Surrogate-model predictions

CaMoO4(001) on CdO(100) by ML-estimated r2SCAN+rVV10 -> work per unit area to separate the interface into two free surfaces 0.54 J m-2
Ba(110) in contact with SrMoO3(110) by ML-estimated r2SCAN+rVV10 (remark: this method has passed no lab check, and failed one on pairs that react) -> reversible work per unit area to separate the interface into two free surfaces 1.45 J m-2
I41/amd Sn(110) on P63/mmc YCuO2(10-10) by ML-estimated r2SCAN+rVV10 (remark: this method failed a lab check: work of separation) -> work per unit area to separate the interface into two free surfaces 0.74 J m-2
TiRe(110) on AlGaN2(100) [wurtzite (11-20)] by ML-estimated r2SCAN+rVV10 (remark: this method failed a lab check: work of separation) -> work per unit area to separate the interface into two free surfaces 3.13 J m-2